Estimates for ideal, clean interfaces

TiRe(110) [Pm-3m] on a Ti(10-11) [P6<sub>3</sub>/mmc] substrate was studied in ML-estimated r2SCAN+rVV10, where its work per unit area to separate the interface into two free surfaces equals 4.94 J/m2. Within ML-estimated r2SCAN+rVV10, YSi<sub>2</sub>(10-10) [P6/mmm] on a Cu<sub>6</sub>Sn<sub>5</sub>(110) [C2/c] substrate is found to have a work per unit area to separate the interface into two free surfaces of 1.79 J/m2. Within ML-estimated r2SCAN+rVV10, In(001) [I4/mmm] on a TaO<sub>2</sub>(101) [P4<sub>2</sub>/mnm] substrate is found to have a work per unit area to separate the interface into two free surfaces of 1.05 J/m2. Within ML-estimated r2SCAN+rVV10, TbVO<sub>4</sub>(110) [I4<sub>1</sub>/amd] on an AlN(10-10) [P6<sub>3</sub>mc] substrate is found to have a work per unit area to separate the interface into two free surfaces of 1.74 J/m2. Within ML-estimated r2SCAN+rVV10, Fm-3m Rh(100) on I41/amd Mo2N(001) is found to have a work per unit area to separate the interface into two free surfaces of 4.31 J/m2. Within ML-estimated r2SCAN+rVV10, InPO<sub>4</sub>(011) [Cmcm] on a MgS(100) [Fm-3m] substrate is found to have a work per unit area to separate the interface into two free surfaces of 0.98 J/m2. Within ML-estimated r2SCAN+rVV10, Sr(0001) [P6<sub>3</sub>/mmc] on a Nb<sub>2</sub>O<sub>5</sub>(100) [C2/c] substrate (remark: this method failed a lab check: work of separation) is found to have a work per unit area to separate the interface into two free surfaces of 2.06 J/m2. Fd-3m Ge(110) on P213 RuGe(110) was studied in ML-estimated r2SCAN+rVV10, where its work per unit area to separate the interface into two free surfaces equals 2.31 J/m2. Within ML-estimated r2SCAN+rVV10, ZrIr<sub>3</sub>(111) [Pm-3m] on a ZnSnF<sub>6</sub>(01-12) [R-3] substrate (remark: this method failed a lab check: work of separation) is found to have a work per unit area to separate the interface into two free surfaces of 0.92 J/m2. Ba<sub>3</sub>SnO(110) [Pm-3m] on a ZrIr<sub>3</sub>(100) [Pm-3m] substrate was studied in ML-estimated r2SCAN+rVV10, where its work per unit area to separate the interface into two free surfaces equals 2.17 J/m2. LiPb(01-12) [R-3m] on an YAlO<sub>3</sub>(100) [Pnma] substrate was studied in ML-estimated r2SCAN+rVV10 (remark: this method failed a lab check: work of separation), where its work per unit area to separate the interface into two free surfaces equals 1.32 J/m2. V(110) on TiSi2(010) (C54 structure) was studied in ML-estimated r2SCAN+rVV10 (remark: this method has passed no lab check, and failed one on pairs that react), where its reversible work per unit area to separate the interface into two free surfaces equals 4.45 J/m2.